| crystal | functional | remark | static dielectric constant |
|---|---|---|---|
| a-(SiO<sub>2</sub>)<sub>0.4</sub>(HfO<sub>2</sub>)<sub>0.4</sub>(WO<sub>3</sub>)<sub>0.14</sub>(PbO)<sub>0.06</sub> | ML-r2SCAN | a learned potential made the glass | 9.4 |